| Crystal | Symmetry | Method | Formation energy [eV/atom] |
|---|---|---|---|
| Sc2Ge | R-3m, #166 | ML-r2SCAN meta-GGA | -0.7 |